These calculated values have been blurred a little, so none is exact

approximate HSE06 gives Ca on Ga's site next to Mg on Ga's site in β-Ga2O3 a transition level above valence band (0/-1) of 0.9 eV. approximate HSE06 gives one Si atom in place of a host Hf atom and Sc substituting for Hf on neighbouring sites in m-HfO2 (remark: the host may rearrange around Sc_Hf–Si_Hf(+1)) a transition level above valence band (+2/+1) of 0.66 eV.